{"compound": "amorphous Ta67W25Al8 oxide", "method": "ML-r2SCAN", "remark": "a learned potential made the glass", "static dielectric constant ε0": 14.9}
{"compound": "amorphous Se70Ga19Zn11 oxide", "method": "ML-r2SCAN", "remark": "a learned potential made the glass", "static dielectric constant ε0": 8.9}